Machine-learning estimates, not calculations

Formula & Symmetry & Case & Method & Remark & Result \\
\hline
zircon (ZrSiO$_4$) & - & P incorporated on the O sublattice next to Y incorporated on the Zr sublattice & ML-predicted HSE06 & shallow levels aren't counted & (6+/4+) transition level above the valence band 0.03 eV \\
monoclinic HfO$_2$ & P2$_1$/c & interstitial N next to interstitial Ni & ML-HSE06 & - & E$_{bind}$ for neutral pair from neutral constituents (positive = bound) 1.73 eV \\
corundum (Al$_2$O$_3$) & - & Sb incorporated on the Al sublattice next to an Al vacancy & surrogate HSE06 & - & E$_{bind}$ for Sb$_{Al}^{••}$ + V$_{Al}^{•}$ ⇌ (Sb$_{Al}$-V$_{Al}$)$^{•••}$ (positive = bound) 0.1 eV \\
alpha-CaF$_2$ & - & P incorporated on the Ca sublattice next to Y incorporated on the Ca sublattice & ML-HSE06 & shallow levels aren't counted & (2+/0) transition level above the valence band 5.97 eV \\
ordered Hf$_{0.5}$Zr$_{0.5}$O$_2$ & Pc & La incorporated on the Hf sublattice next to Sc incorporated on the Zr sublattice, ordered alloy & ML-HSE06 & - & E$_{bind}$ for neutral pair from neutral constituents (positive = bound) 0.96 eV \\
AlAs & - & S incorporated on the As sublattice next to an Al vacancy & ML-predicted HSE06 & - & E$_{bind}$ for S$_{As}^{•}$ + V$_{Al}$′′′ ⇌ (S$_{As}$-V$_{Al}$)′′ (positive = bound) 1.73 eV \\
HfSiO$_4$ & I4$_1$/amd & La incorporated on the Si sublattice next to Sc incorporated on the Si sublattice & surrogate HSE06 & - & E$_{bind}$ for La$_{Si}^{×}$ + Sc$_{Si}$′ ⇌ (La$_{Si}$-Sc$_{Si}$)′ (positive = bound) 0.23 eV \\
Si & - & substitutional Ag next to interstitial Ni & surrogate HSE06 & - & E$_{bind}$ for E$_F$ at the CBM (positive = bound) 0.87 eV \\
3C-SiC & - & As diffusing interstitially, 1- charge state & ML-predicted r²SCAN & - & migration barrier 1.82 eV \\
bixbyite In2O3 & Ia-3 & As on In's site next to interstitial Cr & ML-HSE06 & - & E$_{bind}$ for As$_{In}^{••}$ + Cr$_{i}^{•••}$ ⇌ (As$_{In}$-Cr$_{i}$)$^{•••••}$ (positive = bound) -1.38 eV \\
alpha-quartz SiO$_2$ & P3$_2$21 & Mg incorporated on the Si sublattice next to interstitial Na & estimated HSE06 & shallow levels aren't counted & (2+/1+) double donor level above the valence band 0.28 eV \\
rutile SnO2 & P42/mnm & Fe on Sn's site next to Si on Sn's site & surrogate HSE06 & shallow levels aren't counted & (1+/0) donor level below the conduction band 1.74 eV \\
tetragonal SnO & - & Mg incorporated on the Sn sublattice next to Mg incorporated on the Sn sublattice & ML-predicted HSE06 & - & E$_{bind}$ for Mg$_{Sn}^{×}$ + Mg$_{Sn}^{×}$ ⇌ (Mg$_{Sn}$-Mg$_{Sn}$)$^{×}$ (positive = bound) 0.23 eV \\
InP & - & B incorporated on the In sublattice next to La incorporated on the In sublattice & ML-predicted HSE06 & - & E$_{bind}$ for neutral pair from neutral constituents (positive = bound) 0.25 eV \\
GaSb & - & Nb diffusing interstitially, 2+ charge state & estimated r²SCAN & - & migration barrier 1.45 eV \\
GaP & - & Ge diffusing interstitially, neutral charge state & surrogate r²SCAN & - & migration barrier 0.69 eV \\
monoclinic ZrO2 & P21/c & Ca on Zr's site next to Si on O's site & ML-predicted HSE06 & shallow levels aren't counted & (3-/4-) transition level above the valence band 4.02 eV \\
β-Si$_3$N$_4$ & - & I incorporated on the N sublattice next to Nb incorporated on the Si sublattice & ML-predicted HSE06 & shallow levels aren't counted & (3+/2+) triple donor level above the valence band 1.63 eV \\
tetragonal SrTiO$_3$ & - & Ag incorporated on the Sr sublattice next to Mg incorporated on the Sr sublattice & estimated HSE06 & - & E$_{bind}$ for neutral pair from neutral constituents (positive = bound) 0.02 eV \\
MgO & - & B incorporated on the Mg sublattice next to Nb incorporated on the Mg sublattice & ML-HSE06 & - & E$_{bind}$ for B$_{Mg}^{•}$ + Nb$_{Mg}^{•••}$ ⇌ (B$_{Mg}$-Nb$_{Mg}$)$^{••••}$ (positive = bound) -0.15 eV \\
TiO2 & P42/mnm & Au migration by the interstitial mechanism, rutile, charge +2 & estimated HSE06 & - & migration barrier 0.74 eV \\
beta-Ga$_2$O$_3$ & - & La incorporated on the Ga sublattice next to S incorporated on the O sublattice & estimated HSE06 & - & E$_{bind}$ for La$_{Ga}^{×}$ + S$_{O}^{••}$ ⇌ (La$_{Ga}$-S$_{O}$)$^{••}$ (positive = bound) 0.25 eV \\
GaAs & - & O incorporated on the As sublattice next to Ti incorporated on the Ga sublattice & estimated HSE06 & - & E$_{bind}$ for O$_{As}$′ + Ti$_{Ga}^{×}$ ⇌ (O$_{As}$-Ti$_{Ga}$)′ (positive = bound) 0.75 eV \\
A-type La$_2$O$_3$ & - & N incorporated on the O sublattice next to Si incorporated on the O sublattice & estimated HSE06 & - & E$_{bind}$ for N$_{O}^{•}$ + Si$_{O}^{••••••}$ ⇌ (N$_{O}$-Si$_{O}$)$^{•••••••}$ (positive = bound) 0.8 eV \\